ML-r2SCAN predicts that amorphous Ti0.55Si0.45OxNy (N/(N+O) = 0.27) (remark: a learned potential made the glass) has a ΔE_f of -2.4 eV atom⁻¹.
ML-r²SCAN+D3 predicts that amorphous Ga17Se83 (remark: a learned potential made the glass) has a ΔE_f of -0.2 eV atom⁻¹.
ML-r2SCAN predicts that amorphous Si0.66Sr0.25Mg0.09O1.66 (remark: a learned potential made the glass) has a ΔE_f of -3.0 eV atom⁻¹.
ML-r2SCAN gives amorphous Si84Ta12Ti4 oxide (remark: a learned potential made the glass) a ΔE_f of -2.9 eV atom⁻¹.